Surrogate-model predictions

Crystal, Functional, Remark, W_sep [J/m^2]
Nb₆C₅(111̄) (C2/m)/CoSi₂(110) (Fm3̄m) stack, estimated r2SCAN+rVV10, -, 3.43
NaLuS₂(101̄4) (R3̄m)/BaMoO₄(112) (I4₁/a) stack, estimated r2SCAN+rVV10, -, 0.83
P213 PtAl(110) on Fm-3m Rb2SnCl6(110), estimated r2SCAN+rVV10, this method failed a lab check: work of separation, 0.86
ZnSe₂(100) (Pa3̄)/AuBr(001) (P4₂/ncm) stack, estimated r2SCAN+rVV10, -, 0.22
MgGeP₂(001) (I4̄2d)/OsP₂(101) (Pnnm) stack, estimated r2SCAN+rVV10, -, 2.34
Ce(001) on HfGeO4(112) (scheelite structure), estimated r2SCAN+rVV10, this method failed a lab check: a work of adhesion's change between two substrates, 3.07
Fm-3m Pb(100) on Fm-3m Au(100), estimated r2SCAN+rVV10, -, 1.81
TmTl(110) (Pm3̄m)/Li₃N(101̄0) (P6/mmm) stack, estimated r2SCAN+rVV10, this method failed a lab check: work of separation, 1.35
P6/mmm ZrB2(10-11) on Pm-3m ErMg(111), estimated r2SCAN+rVV10, -, 3.01
R-3m Sb(0001) on P63/mmc Li3P(10-10), estimated r2SCAN+rVV10, this method failed a lab check: work of separation, 0.41
V₂AlC(0001) (P6₃/mmc)/CuSe₂(010) (Pnnm) stack, estimated r2SCAN+rVV10, -, 3.22
Ti₈C₅(0001) (R3̄m)/Ag(111) (Fm3̄m) stack, estimated r2SCAN+rVV10, -, 3.33
Im-3m W(100) on P-3m1 SnS2(0001), estimated r2SCAN+rVV10, this method failed a lab check: work of separation, 3.58
Ag(110) (Fm3̄m)/InN(112̄0) (P6₃mc) stack, estimated r2SCAN+rVV10, this method failed a lab check: work of separation, 1.43
ZrTe(101̄1) (P6̄m2)/CdUO₄(010) (Cmmm) stack, estimated r2SCAN+rVV10, this method failed a lab check: work of separation, 2.44
Pm-3m BaMoO3(100) on I4/mmm Pt2Si(100), estimated r2SCAN+rVV10, -, 1.77
Zr₂Si(211) (I4/mcm)/Zr₂Ni(211) (I4/mcm) stack, estimated r2SCAN+rVV10, -, 3.68
Cmcm YSi(010) on Pnnm Pd2B(101), estimated r2SCAN+rVV10, -, 2.9
Pm-3m BaMoO3(110) on Pbca PdSe2(001), estimated r2SCAN+rVV10, this method failed a lab check: work of separation, 0.75
Cmc21 MoP2(010) on F-43m GaN(100), estimated r2SCAN+rVV10, this method failed a lab check: work of separation, 2.66
Fm-3m Al(100) on P63/mmc MnAs(10-11), estimated r2SCAN+rVV10, -, 1.9
LaGa₂(101̄1) (P6/mmm)/NiCl₂(0001) (R3̄m) stack, estimated r2SCAN+rVV10, this method failed a lab check: work of separation, 0.36
Cmcm YGe(001) on Im-3m Nb(110), estimated r2SCAN+rVV10, -, 2.67
YPt₂(110) (Fd3̄m)/ZnSnP₂(110) (I4̄2d) stack, estimated r2SCAN+rVV10, this method failed a lab check: work of separation, 1.99